Estimates from a network trained on simulations (not simulated directly):

With ML-r²SCAN+rVV10 with HSE06 band edges, we obtain for R-3m Sb(0001) on Pnma InSbS3(001) (remark: this method failed a lab check) a Schottky barrier height for electrons of 0.17 eV.